{"compound": "ZrCa2(010) slab", "space_group": "No. 65", "method": "ML-RPBE", "OH adsorption energy (RPBE) [eV]": -2.16}
{"compound": "Cd2HfTaZn6", "space_group": "Pc", "method": "ML-r²SCAN", "formation energy from the elements [eV/atom]": -0.06}